ML-DFT (r2SCAN) gives Ni3Sb on α-Ga2O3(0001) an interface energy of 1.20 J/m². ML-DFT (r2SCAN) gives PdBi2 on Si(111) an interface energy of 0.41 J/m². ML-DFT (r2SCAN) gives the MoSi<sub>2</sub>/GaP (110) interface an interface energy of 1.83 J/m². ML-DFT (r2SCAN) predicts that the NbRh<sub>3</sub>/InP (100) interface has an interface energy of 0.07 J/m². ML-DFT (r2SCAN) predicts that the VB<sub>2</sub>/AlN (10-10) interface has an interface energy of 2.78 J/m². ML-DFT (r2SCAN) gives the WGe<sub>2</sub>/SiGe (100) interface an interface energy of 1.18 J/m². ML-DFT (r2SCAN) predicts that the MoRh<sub>3</sub>/Ga<sub>2</sub>AsP (110) interface has an interface energy of 0.49 J/m². ML-DFT (r2SCAN) predicts that PtSi on GaSb(001) has an interface energy of 0.48 J/m². ML-DFT (r2SCAN) predicts that Y5Sn3 on SiGe(110) has an interface energy of -0.09 J/m². ML-DFT (r2SCAN) predicts that the PdSn/AlGaN<sub>2</sub> (000-1) interface has an interface energy of 2.17 J/m². ML-DFT (r2SCAN) gives the V<sub>3</sub>B<sub>2</sub>/CdTe (001) interface an interface energy of 1.75 J/m². ML-DFT (r2SCAN) gives the ScCo/InGaAs<sub>2</sub> (001) interface an interface energy of -0.17 J/m². ML-DFT (r2SCAN) predicts that the CoAl/AlGaN<sub>2</sub> (10-10) interface has an interface energy of 1.99 J/m². ML-DFT (r2SCAN) predicts that the HfGe<sub>2</sub>/CdZnTe<sub>2</sub> (110) interface has an interface energy of 0.63 J/m². ML-DFT (r2SCAN) gives the Ba/AlGaSb<sub>2</sub> (001) interface an interface energy of -2.48 J/m². ML-DFT (r2SCAN) predicts that the Pd<sub>2</sub>Si/AlSb (001) interface has an interface energy of 0.48 J/m². ML-DFT (r2SCAN) predicts that the Ni<sub>2</sub>In/BAs (001) interface has an interface energy of 0.40 J/m². ML-DFT (r2SCAN) predicts that the Ca<sub>2</sub>In/AlGaAs<sub>2</sub> (001) interface has an interface energy of -1.03 J/m². ML-DFT (r2SCAN) predicts that the PtTe/CdZnTe<sub>2</sub> (001) interface has an interface energy of 0.61 J/m². ML-DFT (r2SCAN) predicts that the LaRh<sub>2</sub>/ZnSe (110) interface has an interface energy of -0.50 J/m². ML-DFT (r2SCAN) predicts that the LaGe/GaN (000-1) interface has an interface energy of 0.95 J/m². ML-DFT (r2SCAN) gives the Ni/AlP (110) interface an interface energy of 0.49 J/m². ML-DFT (r2SCAN) predicts that the TaB<sub>2</sub>/ZnTe (110) interface has an interface energy of 1.41 J/m². ML-DFT (r2SCAN) predicts that the Nb<sub>3</sub>Pb/AlGaN<sub>2</sub> (0001) interface has an interface energy of 0.62 J/m².